# Output of a DFT surrogate for known or invented materials

According to ML-r2SCAN and r2SCAN+rVV10, Cs2WSe2S2 (space group Pnma) has an electronic permittivity of 3.94.